| compound | space group | functional | cohesive energy [eV per atom] |
|---|---|---|---|
| rhombohedral BaIr2PdGe4 | R-3m, No. 166 | ML-DFT-r2SCAN | 4.94 |
| triclinic C24F24MnN2O8 | P-1, No. 2 | ML-r2SCAN+rVV10 | 5.28 |